# Approximate values from a learned model for possibly hypothetical materials (not calculations)

We ran ML-r2SCAN meta-GGA on Ca4La2Si2O11 [C2, #5] and found that its vibrational free energy at 1000 K is -225 meV per atom.

We ran ML-r2SCAN meta-GGA on Ba6HfO8 [P3, #143] and found that its vibrational free energy at 1000 K is -368 meV per atom.

When Ra3Zn3(TeO6)(PO4)2 [P321, #150] is calculated with ML-r2SCAN meta-GGA, the vibrational free energy at 1000 K is -245 meV per atom.

We ran ML-r2SCAN meta-GGA on Rb2LiTaO4 [Cmc21] and found that its vibrational free energy at 1000 K is -320 meV per atom.

We ran ML-r2SCAN meta-GGA on Li2PtF6 [P321] and found that its vibrational free energy at 1000 K is -248 meV per atom.

When Cu2MgO4 [I4_1/amd, #141] is calculated with ML-r2SCAN meta-GGA, the vibrational free energy at 1000 K is -189 meV per atom.

When Ba7W3Au2O19 [P213] is calculated with ML-r2SCAN meta-GGA, the vibrational free energy at 1000 K is -297 meV per atom.

We ran ML-r2SCAN meta-GGA on platinum tetrafluoride (PtF4) [P4_2/m, #84] and found that its vibrational free energy at 1000 K is -261 meV per atom.